Within ML-DD-RSH-CAM, Li incorporated on the Zn sublattice (LiZn) in ZnSiAsP (I2_12_12_1, no. 24) (remark: further charges may be stable) is found to have an E(-/0) - E_VBM of 0.02 eV.